## Pd2Rh2Nb [Cmcm, no. 63]
ML-DFT-r2SCAN results
bare plasma frequency ωpl: 3.90 eV

## KLaCVS6 [F-43m, no. 216]
ML-r2SCAN, from the Fermi surface results
mean intraband plasma frequency: 1.39 eV

## Ga2Rh3Ir2B4 [Fmmm]
ML-DFT-r2SCAN results
bare plasma frequency ωpl: 3.31 eV

## Hf3Ti3In2 [Pmmm]
ML-DFT-r2SCAN results
bare plasma frequency ωpl: 2.41 eV

## Pd6LaSi3 [P4/mmm, no. 123]
ML-DFT-r2SCAN results
bare plasma frequency ωpl: 3.89 eV

## Cu2SnSb2 [P63/mmc]
ML-DFT-r2SCAN results
bare plasma frequency ωpl: 5.88 eV

## Y4Nb12V9Ag2Rh3 [P3m1]
ML-DFT-r2SCAN results
bare plasma frequency ωpl: 2.27 eV

## HfMn2Ge [P6_3/mmc, no. 194]
ML-DFT-r2SCAN results
bare plasma frequency ωpl: 2.49 eV

## PtHf4 [I4/mmm, no. 139]
ML-DFT-r2SCAN results
bare plasma frequency ωpl: 4.17 eV

## Ga3Pt12Ni [P4/mmm, no. 123]
ML-DFT-r2SCAN results
bare plasma frequency ωpl: 3.75 eV

## Ga3RuCa2 [P6_3/mmc, no. 194]
ML-DFT-r2SCAN results
bare plasma frequency ωpl: 3.25 eV

## Ru2Re2Fe4CrSc [P4/mmm, no. 123]
ML-DFT-r2SCAN results
bare plasma frequency ωpl: 3.17 eV

## Pd3GaNi4Ba2 [P-4m2, no. 115]
ML-DFT-r2SCAN results
bare plasma frequency ωpl: 2.71 eV

## Al2In4Ba3 [C2/m, no. 12]
ML-DFT-r2SCAN results
bare plasma frequency ωpl: 2.36 eV

## GaTi12Si3 [Pmmm, no. 47]
ML-DFT-r2SCAN results
bare plasma frequency ωpl: 2.64 eV

## Sc3GaTe3Pd2W12 [R3m, no. 160]
ML-DFT-r2SCAN results
bare plasma frequency ωpl: 2.40 eV